Estimates, from a fitted model

# ML-estimated characteristic Debye temperature [K]; ML-estimated formation enthalpy [eV/atom]
Mo4ReB3 | 551, -0.39
ZrCu2Sn | 289, -0.39
CaZrNi2Sb2 | 327, -0.84
Ge12Nb | 355, -0.05
Er2CuSi4O12 | 471, -3.15
TmGa5Ir | 315, -0.57
BaRe0.96Ru0.04H9 (P63/mmc) | 273, -0.23
Sr2CuTe0.61W0.39O6 (I4/m) | 396, -2.29
BaS2As2 | 215, -1.09
GdSb3 | 193, -0.66
Ta5As7O30 | 370, -2.10
Lu2Mo4Se8 | 253, -1.04
Ce0.4Si3Tb0.6Ru | 394, -0.72
Ba3ZnPtO6 | 324, -2.24
ordered Se0.25S1.75Sb | 208, -0.25
CuMg | 341, -0.10